ML-HSE06 + SOC predicts that Ge/Si0.78125Ge0.21875 on MgS(110) (remark: this method failed a lab check) has a valence band offset E_v(Ge) − E_v(Si0.78125Ge0.21875) of 0.53 eV. ML-HSE06 + SOC predicts that AlAs0.3125Sb0.6875/InAs0.3125P0.6875 on In0.125Al0.875As(001) (remark: this method failed a lab check) has a valence band offset E_v(AlAs0.3125Sb0.6875) − E_v(InAs0.3125P0.6875) of 0.50 eV. ML-HSE06 + SOC predicts that the CdTe/Hg0.375Cd0.625S0.25Te0.75 heterojunction on a (001) CdTe substrate (remark: this method failed a lab check) has a valence band offset E_v(CdTe) − E_v(Hg0.375Cd0.625S0.25Te0.75) of -0.12 eV. ML-HSE06 + SOC predicts that the Al0.6875Ga0.3125As/AlAs0.1875P0.8125 heterojunction on a (001) AlAs0.4375P0.5625 substrate (remark: this method failed a lab check) has a valence band offset E_v(Al0.6875Ga0.3125As) − E_v(AlAs0.1875P0.8125) of 0.66 eV. ML-HSE06 + SOC predicts that the In0.5Al0.125Ga0.375As/In0.625Ga0.375As0.4375P0.5625 heterojunction on a (110) Hg0.5Cd0.5S substrate (remark: this method failed a lab check) has a valence band offset E_v(In0.5Al0.125Ga0.375As) − E_v(In0.625Ga0.375As0.4375P0.5625) of 0.10 eV. ML-HSE06 + SOC gives the Al0.5625Ga0.4375As/GaAs heterojunction on a (001) AlP substrate (remark: this method failed a lab check) a valence band offset E_v(Al0.5625Ga0.4375As) − E_v(GaAs) of -0.34 eV. ML-HSE06 + SOC gives the ZnSe0.6875Te0.3125/Zn0.3125Mg0.6875S0.5Se0.5 heterojunction on a (001) In0.54Al0.46As substrate (remark: this method failed a lab check) a valence band offset E_v(ZnSe0.6875Te0.3125) − E_v(Zn0.3125Mg0.6875S0.5Se0.5) of 1.20 eV. ML-HSE06 + SOC predicts that ZnS0.5Te0.5/Hg0.0625Mg0.9375S on Ge(110) (remark: this method failed a lab check) has a valence band offset E_v(ZnS0.5Te0.5) − E_v(Hg0.0625Mg0.9375S) of 1.82 eV. ML-HSE06 + SOC gives the Zn0.875Cd0.125Se/In0.6875Al0.3125As0.875Sb0.125 heterojunction on a (110) InP substrate (remark: this method failed a lab check) a valence band offset E_v(Zn0.875Cd0.125Se) − E_v(In0.6875Al0.3125As0.875Sb0.125) of -0.98 eV. ML-HSE06 + SOC predicts that the In0.5625Ga0.4375As/In0.75Al0.25As0.125P0.875 heterojunction on a (001) InP substrate (remark: this method failed a lab check) has a valence band offset E_v(In0.5625Ga0.4375As) − E_v(In0.75Al0.25As0.125P0.875) of 0.45 eV. ML-HSE06 + SOC predicts that the In0.375Ga0.625As/MgS0.5625Te0.4375 heterojunction on a (001) GaSb substrate (remark: this method failed a lab check) has a valence band offset E_v(In0.375Ga0.625As) − E_v(MgS0.5625Te0.4375) of 1.12 eV. ML-HSE06 + SOC predicts that the Si0.9375Sn0.0625/Al0.4375Ga0.5625As heterojunction on a (110) Ge substrate (remark: this method failed a lab check) has a valence band offset E_v(Si0.9375Sn0.0625) − E_v(Al0.4375Ga0.5625As) of 0.29 eV.